Neither calculated nor measured, every value below is a machine-learned model's estimate of what the named method would find. Some random noise has been added.

According to ML-estimated HSE06, the binding energy (energy released when two neutral defects form a neutral pair) for SrTiO3 (I4/mcm) with a single Sr vacancy sitting right next to one W atom in place of a host Sr atom equals 3.1 eV.
The value we adopt for the ML-estimated HSE06 pair dissociation energy (energy needed to split the neutral pair into isolated neutral defects) of the first-neighbour pair formed by the Cu interstitial and a single H atom replacing O in Cu2O (Pn-3m) is 1.42 eV.
For the work of separation after relaxation for Ru(0001)/Si-ended X1 oxyorthosilicate-type La2SiO5(010) with 8.1e14 atoms/cm² of Cl between film and substrate (remark: not checked against measurements), the ML-estimated r2SCAN value is 0.2 J/m2.
Estimated segregation energy per atom (most stable interface position minus a position inside the semiconductor) for Be at a site normally held by Si at the boundary between Si(110) and a film of TiIr (remark: an idealized interface) (ML-estimated r2SCAN): -1.71 eV.
This section concerns a complex of one vacancy and one Al and one S on adjoining lattice sites in silicon (remark: all defects neutral), whose total binding energy in ML-estimated HSE06 is 4.1 eV.
The ML-estimated r2SCAN+rVV10 functional places the relaxed work of separation (cost per unit area of detaching the film, with the impurity on the more favourable face) for Ag(111) on Ta2O5(100) (B-type pentoxide structure) with O at 0.53 monolayer coverage between them (remark: this method failed a lab check: a work of adhesion's change between two substrates) at about 0.69 J/m².
Estimated neutral-pair binding energy for Be occupying one Al site as a nearest neighbour of In substituting for Al in θ-Al2O3 (ML-estimated HSE06): 1.0 eV.
[ML-estimated r2SCAN] The segregation energy (energy change on moving the dopant from inside the semiconductor to its most stable interface site) for the ScNi2Ga/Si(111) interface with a single H interstitial (remark: an idealized interface) is -1.9 eV.
